- Nb3OCl7 in P3m1: ML-r²SCAN+rVV10 shifted to the HSE06 gap estimated blueshift of the absorption onset from the bandgap 0.007 eV